These calculated values have been blurred a little, so none is exact

The Ga_Mg-Ti_Mg complex in periclase (MgO) was studied in approximate HSE06 hybrid DFT, where its association energy for neutral pair from neutral constituents (energy released on pairing) equals -0.24 eV.